Within ML-r2SCAN with hybrid band edges, the a-Rh₀.₉Ca₀.₁O₁.₄₅/GaN interface (remark: a learned potential made the glass; this method failed a lab check) is found to have a ΔEc (Rh₀.₉Ca₀.₁O₁.₄₅ relative to GaN) of 0.58 eV.
The (131) surface of HfInSi in Cmcm was studied in ML-DFT-r2SCAN, where its vacuum work function equals 4.11 eV.